ML estimates

According to ML-HSE06+SOC, the junction between AlP0.4375As0.5625 and Ge0.25Si0.75, pseudomorphic on Si(110) (remark: this method failed a lab check) has an electron barrier from the first layer into the second of 0.1 eV.

At the ML-r2SCAN level, Pt alloyed with Cd (T = 450 K) shows a free energy of segregation to grain boundaries of -0.2 eV.

According to ML-GW (G₀W₀@r²SCAN), Sr3Ti2MgO9 in C2/m has a predicted band gap of 3.1 eV.

At the ML-r²SCAN+rVV10 level, tetragonal SrMgAlSbF4 in P4/nmm (at 300 K) shows an isotopically pure lattice thermal conductivity of 2.8 W/(m K).

According to ML-r2SCAN, trigonal NiPt2Si6 in P-3m1 has a shear modulus of 33 GPa.

At the ML-r2SCAN level, orthorhombic MgAl2S4 in Pnma shows a static dielectric constant of 10.

At the ML-HSE06 level, monoclinic Cs3In2ScSe6 in C2/m shows a predicted band gap of 2.1 eV.

At the ML-GW (G₀W₀@r²SCAN) level, orthorhombic Mg2CdTe3 in Cmc2_1 shows a predicted band gap of 3.4 eV.